Machine-learning estimates, not calculations

We ran ML-estimated r2SCAN+rVV10 on a ScNi2(110) (Fd-3m)/KBr(100) (Fm-3m) junction (remark: this method failed a lab check: work of separation) and found that its work of interfacial separation is 0.65 J/m2. When a PtCoO2(0001) (R-3m)/ThTe(111) (Pm-3m) junction is calculated with ML-estimated r2SCAN+rVV10, the work of interfacial separation is 5.28 J/m2.